Estimates, from a fitted model

For each compound: ML-estimated thermal conductivity [W/mK]; ML-estimated Debye temperature Θ_D [kelvins]; ML-estimated compression modulus [GPa]; ML-estimated melting point [K]
Zr0.9118Ti0.0582Se2, 4.6 218 36.5 1551
PtTeSe4, 1.9 196 40.5 922
Tl9BiS6 (space group I4/mcm, #140), 0.40 117 24.5 773
CuCr1.45Sn0.55Ni4, 12 367 173 1368
SrMg2P2, 6.9 424 55 1838
Gd3Al5S12, 1.7 356 72 1485
CeCdGeAs3, 1.8 239 66 1207
KTbI4, 0.55 111 12.4 880
Rb0.9Cs0.1Br, 1.5 133 14.1 916
Ba4GdB3O10 (space group Cm, #8), 1.5 336 83 1773
Al6Cd3Fe2Te12S2, 1.1 200 37.1 1182
ScIrPb, 6.7 229 136 1614
Mn4P2Se, 3.0 346 77 1363
Nb3CrGe, 8 382 191 1989
RbLa(MoO4)2 (space group C2/c, #15), 2.4 292 65 1403
Eu0.8Nd0.2SbS2O, 1.2 242 64 1261
CI3, 1.4 110 9.0 358
CaCuSiO4, 3.6 517 106 1655
NdZnSeO (space group P4/nmm, #129), 2.5 270 78 1660
Cu0.55K0.4Ge0.05In0.95Te2, 0.71 162 25.1 945
KAg5Te3, 0.21 137 36.1 1050
As2SrO6, 7.3 492 114 1532
NaLuTe2O8, 3.0 370 114 1443
C4WO4 (space group P21/c, #14), 6.1 264 24.6 888